Machine-learning estimates, not calculations

## Pnnm PtGe2(010) on I-42m Cu2CdGeSe4(001)
ML-r2SCAN+rVV10 results
remark: this method failed a lab check: work of separation
work of separation per unit area: 0.86 J/m2

## P4/nmm LaCuOS(001) on P4/nmm LaOCl(001)
ML-r2SCAN+rVV10 results
work of separation per unit area: 0.71 J/m2

## Ir3Si(101) [I4/mcm]/TaNi3(010) [Pmmn] interface
ML-r2SCAN+rVV10 results
work of separation per unit area: 5.25 J/m2

## MoTe2(0001) [P6_3/mmc]/TiS3(10-1) [P2_1/m] interface
ML-r2SCAN+rVV10 results
work of separation per unit area: 0.33 J/m2

## TaSe3(001) [P2_1/m]/AlWO4(20-1) [C2/m] interface
ML-r2SCAN+rVV10 results
remark: this method failed a lab check: work of separation
work of separation per unit area: 0.33 J/m2

## ZrSi(111) [Cmcm]/Ta3AlC2(0001) [P6_3/mmc] interface
ML-r2SCAN+rVV10 results
work of separation per unit area: 4.17 J/m2

## HfW2(110) [Fd-3m]/MgAu(110) [Pm-3m] interface
ML-r2SCAN+rVV10 results
work of separation per unit area: 3.14 J/m2

## Mo2C(010) [Pbcn]/AcCl3(10-10) [P6_3/m] interface
ML-r2SCAN+rVV10 results
remark: this method failed a lab check: work of separation
work of separation per unit area: 1.19 J/m2

## SrPd5(0001) [P6/mmm]/W2C(010) [Pbcn] interface
ML-r2SCAN+rVV10 results
work of separation per unit area: 4.51 J/m2

## P-31m Ta2N(10-10) on P63/mcm Ti5Si3(10-10)
ML-r2SCAN+rVV10 results
work of separation per unit area: 4.86 J/m2

## γ-LiAlO2-structured LiAlO2(100) covered by TiN(001)
ML-r2SCAN+rVV10 results
remark: this method failed a lab check: a work of adhesion's change between two substrates
interface separation energy: 0.78 J/m2

## MgBe2N2(10-11) [P-3m1]/SrAl4O7(100) [C2/c] interface
ML-r2SCAN+rVV10 results
work of separation per unit area: 0.74 J/m2

## ThSe(100) [Fm-3m]/BeSe(100) [F-43m] interface
ML-r2SCAN+rVV10 results
remark: this method failed a lab check: work of separation
work of separation per unit area: 0.72 J/m2

## V3Si(100) [Pm-3n]/PtCoO2(0001) [R-3m] interface
ML-r2SCAN+rVV10 results
work of separation per unit area: 6.64 J/m2

## Im-3m Fe(100) on C2/c Ta2O5(100)
ML-r2SCAN+rVV10 results
remark: this method failed a lab check: work of separation
work of separation per unit area: 1.83 J/m2

## I4/mmm TiAl3(101) on P3121 AlPO4(10-10)
ML-r2SCAN+rVV10 results
remark: this method failed a lab check: work of separation
work of separation per unit area: 1.09 J/m2

## ErMg(100) [Pm-3m]/Ca2Ge(001) [Pnma] interface
ML-r2SCAN+rVV10 results
remark: this method failed a lab check: work of separation
work of separation per unit area: 1.4 J/m2

## Im-3m Mo(111) on P-3m1 SiTe2(0001)
ML-r2SCAN+rVV10 results
work of separation per unit area: 2.65 J/m2

## Fm-3m SrO(100) on I-42m Cu2WS4(001)
ML-r2SCAN+rVV10 results
work of separation per unit area: 0.36 J/m2

## TiIr3(100) [Pm-3m]/CaO(100) [Fm-3m] interface
ML-r2SCAN+rVV10 results
remark: this method failed a lab check: work of separation
work of separation per unit area: 1.06 J/m2

## Na2Se(111) [Fm-3m]/AgBr(110) [Fm-3m] interface
ML-r2SCAN+rVV10 results
work of separation per unit area: 0.61 J/m2

## Hf5Al3N(0001) [P6_3/mcm]/Ti2O(0001) [P-3m1] interface
ML-r2SCAN+rVV10 results
work of separation per unit area: 4.28 J/m2

## Ir(111) [Fm-3m]/Co2MnGa(111) [Fm-3m] interface
ML-r2SCAN+rVV10 results
work of separation per unit area: 5.39 J/m2

## MoB(001) [I4_1/amd]/Pt3Ge(112) [I4/mcm] interface
ML-r2SCAN+rVV10 results
work of separation per unit area: 3.65 J/m2